# Neural-network predictions for materials that may not exist (not calculations)

| compound | space group | theory | ε(0) |
|---|---|---|---|
| Mg3ZrO5 | Cmcm, #63 | ML-DFT-r2SCAN | 26.6 |
| Sr3Ca4Al6Zn2N12 | P2_1/c, #14 | ML-DFT-r2SCAN | 17.1 |
| BePbP2 | P63 | ML-DFT-r2SCAN | 17.6 |
| BaSeF | C2/m, #12 | ML-DFT-r2SCAN | 9.9 |